Ga5CrTi6Ta6C6 (P-62m) | ML-r²SCAN | compression modulus 182 GPa